ML estimates for materials that may not exist (not simulated directly):

We ran ML-r2SCAN+rVV10 on a-Si$_{0.77}$Ca$_{0.23}$O$_x$N$_y$ (N/(N+O) = 0.56) (remark: a learned potential made the glass) and found that its formation energy per atom (E$_{form}$) is -1.98 eV/atom.
When amorphous S70Zn19Si11 oxide is calculated with ML-r2SCAN+rVV10 (remark: a learned potential made the glass), the formation energy per atom (E$_{form}$) is -1.89 eV/atom.
When a-Al$_{0.5}$La$_{0.36}$Ta$_{0.14}$O$_{1.64}$ is calculated with ML-r2SCAN+rVV10 (remark: a learned potential made the glass), the formation energy per atom (E$_{form}$) is -3.44 eV/atom.
When a-As$_{23}$Ge$_{36}$S$_{41}$ is calculated with ML-r2SCAN+rVV10 (remark: a learned potential made the glass), the formation energy per atom (E$_{form}$) is -0.11 eV/atom.
We ran ML-r2SCAN+rVV10 on a-Ba$_{0.51}$Al$_{0.21}$Ti$_{0.14}$La$_{0.14}$O$_{1.315}$ (remark: a learned potential made the glass) and found that its formation energy per atom (E$_{form}$) is -3.28 eV/atom.
We ran ML-r2SCAN+rVV10 on amorphous Sb47Zn24Hf16Sn13 oxide (remark: a learned potential made the glass) and found that its formation energy per atom (E$_{form}$) is -1.96 eV/atom.
We ran ML-r2SCAN+rVV10 on amorphous B69H10Si14O7 at 2.290 g/cm³ (remark: a learned potential made the glass) and found that its formation energy per atom (E$_{form}$) is -0.04 eV/atom.
We ran ML-r2SCAN+rVV10 on a-Ta$_{0.8}$Si$_{0.13}$Zr$_{0.07}$O$_{2.4}$ (remark: a learned potential made the glass) and found that its formation energy per atom (E$_{form}$) is -3.05 eV/atom.
We ran ML-r2SCAN+rVV10 on a-Hf$_{0.39}$K$_{0.38}$Al$_{0.17}$B$_{0.06}$O$_{1.315}$ (remark: a learned potential made the glass) and found that its formation energy per atom (E$_{form}$) is -3.13 eV/atom.
When amorphous Cu79Ca21 oxide is calculated with ML-r2SCAN+rVV10 (remark: a learned potential made the glass), the formation energy per atom (E$_{form}$) is -1.46 eV/atom.
When a-Ta$_{0.71}$Mg$_{0.29}$O$_{2.065}$ is calculated with ML-r2SCAN+rVV10 (remark: a learned potential made the glass), the formation energy per atom (E$_{form}$) is -3.04 eV/atom.
We ran ML-r2SCAN+rVV10 on a-Ge$_{0.76}$Ga$_{0.19}$Zn$_{0.05}$O$_{1.855}$ (remark: a learned potential made the glass) and found that its formation energy per atom (E$_{form}$) is -1.74 eV/atom.